crystal & symmetry & method & remark & result \\
\hline
nickel (110) on CsS (011) & - & ML-r²SCAN+rVV10 & this method failed a lab check & work of separation 1.33 J/m^2 \\
Ba2MgSe3 & P-6 & ML-r2SCAN meta-GGA & - & shear modulus of elasticity 19.9 GPa \\